According to ML-DFT (r2SCAN), the (11-20) surface of Hf2Sb3Y3 (P63/mcm) has an adsorption energy of H by r2SCAN of -1.33 eV.
At the ML-HSE06 with spin–orbit coupling level, the junction between In0.1875Ga0.8125As and In0.5Al0.5P on a (001) InAs substrate (remark: this method failed a lab check) shows an electron barrier from the first layer into the second of 0.62 eV.
At the ML-DFT (r2SCAN) level, amorphous Zr74Ni26 (remark: a learned potential made the glass) shows a density of 6.97 g/cm³.
At the ML-DFT (r2SCAN) level, Mg2O5Sc2 (P-3) shows a mean electron effective mass of 2.19 m_e.